# Predictions of a model fitted to DFT (not calculations)

With ML-r2SCAN, we obtain for LuNi4As3F4 [P2/m] a plasma energy of 2.98 eV.
With ML-r²SCAN+rVV10 with HSE06 band edges, we obtain for a tetragonal AgGaS₂(101)/cubic BaF₂(111) heterostructure, coincidence cell 2 an Ev(AgGaS₂) - Ev(BaF₂) of 3.82 eV.
Calculations on Y8C3NSe4 [R-3m] with ML-r2SCAN yield an estimated electronic band gap of 0.00 eV.
With ML-r2SCAN, we obtain for a Fe₃Mn₂Sb₄(010) slab [No. 12] a specific surface energy of 0.63 J m-2.
Calculations on Ag₂CFeZn [No. 123] with ML-r2SCAN yield a formation energy of 0.21 eV/atom.
Calculations on CaHgO2 [R-3m] with ML-HSEsol (remark: without LO-TO splitting) yield a highest optical phonon frequency at Γ of 694 cm-1.
With ML-r²SCAN+rVV10, we obtain for an Al₂As₄GeMg(100) slab [No. 82] a specific surface energy of 1.00 J m-2.
With ML-r2SCAN, we obtain for AgAl₃As₈BeSi₃ [No. 1] a conduction-band effective mass of 0.43 m0.
With ML-r²SCAN on a learned potential's paths, we obtain for O vacancy migration in Ca₄O₆Pd [No. 167] (path: the easiest) a migration barrier Em of 0.98 eV.
Calculations on an IrTe₂Ti₆(112̄0) slab [No. 189] with an ML model of the study of adsorption in HSE06+D4 (starting from r²SCAN's structures) yield an energy of adsorption of CH₃ from the D4-corrected HSE06 hybrid functional of -0.55 eV.
Calculations on LaPd₂ [No. 227] with ML-PBEsol with spin–orbit coupling yield a room-temperature resistivity of 32.8 μΩ·cm.
With ML-r2SCAN, we obtain for the a-SiO₂/a-HfO₂ heterostructure with a ternary oxide interlayer of 75 cation% Ca and 25 cation% Ba (remark: a learned potential made the glass; this method failed a lab check; the HfO2 is largely crystalline) a threshold-voltage change (ΔVTH) of -1.045 V.